single-layer HfSe2 in contact with 1T-TaS2 / ML-r²SCAN+rVV10 / unrelaxed work of adhesion 0.27 J/m2
single-layer PtS2 in contact with Fe (110) / ML-r²SCAN+rVV10 / unrelaxed work of adhesion 2.03 J/m2
single-layer MoSi2N4 in contact with Ta (110) / ML-r²SCAN+rVV10 / unrelaxed work of adhesion 0.35 J/m2
single-layer MoSi2N4 in contact with 1T-TaS2 / ML-r²SCAN+rVV10 / unrelaxed work of adhesion 0.31 J/m2
monolayer HfSe2 on Pt(110) / ML-r²SCAN+rVV10 / unrelaxed work of adhesion 1.48 J/m2
single-layer SnSe2 in contact with Bi (01-12) / ML-r²SCAN+rVV10 / unrelaxed work of adhesion 0.41 J/m2
monolayer PbI2 on Fe(110) / ML-r²SCAN+rVV10 / unrelaxed work of adhesion 1.32 J/m2
single-layer h-BN in contact with Cd (0001) / ML-r²SCAN+rVV10 / unrelaxed work of adhesion 0.32 J/m2
monolayer WSSe (S side down) on Sb(0001) / ML-r²SCAN+rVV10 / unrelaxed work of adhesion 0.25 J/m2
monolayer MoTe2 on Ag(110) / ML-r²SCAN+rVV10 / unrelaxed work of adhesion 0.80 J/m2
single-layer SnO in contact with ZrTe2 / ML-r²SCAN+rVV10 / unrelaxed work of adhesion 0.21 J/m2
single-layer arsenene in contact with Cu (100) / ML-r²SCAN+rVV10 / unrelaxed work of adhesion 1.23 J/m2